Machine-learning estimates, not calculations

Crystal & Theory & Remark & Ideal work of separation [J/m^2] \\
\hline
Sr$_{3}$BiN (110)/cubic ZrO$_{2}$ (110) stack & surrogate r2SCAN+rVV10 & - & 1.01 \\
Fm-3m LaMg3(100) on Fm-3m Au(100) & surrogate r2SCAN+rVV10 & - & 3.01 \\
Im-3m Nb(100) on Pm-3m MgPd(110) & surrogate r2SCAN+rVV10 & - & 2.94 \\
Y$_{2}$C (0001)/HfS$_{3}$ (001) stack & surrogate r2SCAN+rVV10 & this method failed a lab check: work of separation & 2.75 \\
PtSe$_{2}$ (0001)/Pd (111) stack & surrogate r2SCAN+rVV10 & - & 1.79 \\
Mo$_{3}$Si (100)/V$_{3}$Si (100) stack & surrogate r2SCAN+rVV10 & - & 5.26 \\
Nb$_{3}$Al$_{2}$C (110)/TiAl (101) stack & surrogate r2SCAN+rVV10 & - & 3.57 \\
P4/mmm NbRu(101) on Pnma SrZnO2(001) & surrogate r2SCAN+rVV10 & this method failed a lab check: work of separation & 2.45 \\